Rough figures, taken from calculations and perturbed at random

We ran approximate HSE06 on a complex of C in place of one O atom and Nb replacing a Hf atom in monoclinic HfO2 and found that its fixed-charge binding energy (q = -3) is -0.73 eV.